The numbers that follow are not calculations or measurements: all are machine-learned estimates of what the specified method would give. Some random noise has been added.

The separation energy per unit area (after relaxation, impurity kept on the side that minimizes the energy) obtained with ML-r2SCAN+rVV10 for an overlayer of Pd(111) on A-type sesquioxide-type La2O3(0001) with C impurities at 5.6e14 cm⁻² at the buried interface (remark: this method failed a lab check: a work of adhesion's change between two substrates) is about 1.64 J/m2.
Question: For one Na atom in an interstitial position paired with Ag at an interstitial site at nearest-neighbour distance in fluorite CeO2 (remark: all defects neutral), what is the pairwise binding energy in ML-HSE06? Answer: 0.9 eV.
The predicted segregation energy (energy change on moving the dopant from inside the semiconductor to its most stable interface site) for a single Ag interstitial located at the Ge(001)/HfRh boundary (remark: an idealized interface), using ML-r2SCAN, is -1.6 eV.
The ML-HSE06 number for the binding energy (energy released when two neutral defects form a neutral pair) of Mn occupying one Ge site directly beside a vacancy left by a missing Ge atom in SiGe (F-43m) is 0.53 eV.
In this work, the trap binding energy (last interstitial only, all species neutral, positive if trapped) for one Pd atom in an interstitial position trapped by a dopant-vacancy complex of composition Be2V in germanium at the ML-HSE06 level is 3.2 eV.
The ML-HSE06 result for the attachment energy (one extra neutral interstitial joining a neutral cluster, positive if bound) of a vacancy with one S on neighbouring lattice sites in silicon after capturing an interstitial Cr atom is 2.9 eV.
Applied to one vanadium atom in an interstitial position paired with Co at an interstitial site at nearest-neighbour distance in silicon, ML-HSE06 gives the pair dissociation energy (energy needed to split the neutral pair into isolated neutral defects) as 1.8 eV.
Question: For a layer of Os(0001) on a substrate of β-YF3-type YF3(001) with F at a coverage of 0.43 ML sandwiched between them (remark: not checked against measurements), what is the work of separation (relaxed separated slabs minus the joined interface, per unit area, with the impurity on its preferred side) in ML-r2SCAN? Answer: 0.96 J/m2.
When the Pt_i defect in the first coordination shell of the Hf interstitial in BN (F-43m) is treated with ML-HSE06, the pair binding energy (energy of the isolated neutral defects minus that of the neutral pair) is 2.12 eV.
Applied to Re-ended rhenium diboride-type ReB2(0001) covered first with a sheet density of 3.9e14 B atoms per cm² and then with Au(111) (remark: not checked against measurements), ML-r2SCAN gives the separation energy per unit area (after relaxation, impurity kept on the side that minimizes the energy) as about 2.85 J/m².
With the ML-HSE06 functional, the complex binding energy (sum of the two neutral formation energies minus that of the neutral pair) for the Y_Si substitutional defect paired with substitutional S on the Si site at nearest-neighbour distance in SiGe, ordered as zinc blende (the real alloy is random) works out to 1.36 eV.
The ML-HSE06 binding energy (cost of moving the two defects far apart, all species neutral) for Cu on the Si sublattice immediately neighbouring the H_Ge substitutional defect in SiGe, ordered as zinc blende (the real alloy is random) is about 1.5 eV.
